All results below come from a machine-learned surrogate that estimates what the named method would give; none is a calculation or measurement. Some random noise has been added.

Turning to Cr on Ge's site next to H on Ge's site in diamond-cubic Ge (Fd-3m), the surrogate HSE06 hybrid DFT association energy for neutral defects (energy cost of separating the pair) amounts to 1.25 eV.
Using surrogate HSE06 hybrid DFT, we find that the binding energy (positive if they attract) (between neutral defects) for the Sc<sub>Si</sub>–Bi<sub>Si</sub> pair in zinc-blende Si<sub>0.5</sub>Ge<sub>0.5</sub> (ordered mixed crystal) is 1.2 eV.
Note that the surrogate HSE06 hybrid DFT complex binding energy (energy cost of separating the pair) for neutral defects for a F$_\text{Ge}$-Cu$_\text{i}$ pair in zinc blende Si$_{0.5}$Ge$_{0.5}$ (F$\bar{4}$3m, no. 216, modeled as an ordered alloy) is 2.5 eV.
Estimated binding energy (positive if they attract) (between neutral defects) for the Zr–Zr complex (Zr_i–Zr_Ge) in zinc-blende Si0.5Ge0.5 (an ordered alloy) (surrogate HSE06 hybrid DFT): about 1.8 eV.
The total binding energy (neutral cluster relative to all its separate neutral parts, positive if bound) obtained with surrogate HSE06 hybrid DFT for a vacancy with one S and one Al on neighbouring lattice sites in diamond cubic Si (Fd$\bar{3}$m) is 4.7 eV.
Q: What is the surrogate HSE06 hybrid DFT interstitial binding energy (relative to the existing neutral cluster and a distant neutral interstitial, positive if bound) for the W_i defect held at a cluster of four Al substituted next to a vacancy in diamond-cubic Ge (Fd-3m)? A: about 2.9 eV.
For reference, the surrogate HSE06 hybrid DFT interstitial-to-cluster binding energy for interstitial Cu held at a vacancy with three Sb on neighbouring lattice sites in diamond-cubic Ge (remark: all defects neutral) is 2.25 eV.
The surrogate HSE06 hybrid DFT data give the sequential binding energy (energy with which the preformed neutral cluster holds one further neutral interstitial) for an extra Co atom between lattice sites bound to the In2V complex in diamond-cubic germanium (Fd3̄m) as about 2.0 eV.
For the trapping energy (energy released when the neutral cluster binds one more neutral interstitial) of a single Mn interstitial bound to a dopant-vacancy complex of composition S2V in diamond cubic Si (Fd-3m), surrogate HSE06 hybrid DFT yields 1.85 eV.
